Machine-learning estimates, not calculations

Task: estimate the ML-HSE06 result for a defect pair of gallium substituting for carbon and platinum substituting for silicon in 3C-silicon carbide.
Answer: binding energy (positive if they attract) (Ga_C(0) + Pt_Si(0) → Ga_C–Pt_Si(0)) 1.5 eV

Q: What does ML-predicted HSE06 give for Li on Si's site next to Sn on Si's site in α-quartz SiO2 (P3221) (remark: shallow levels aren't counted)?
A: The transition level above valence band (+1/0) is 1.73 eV.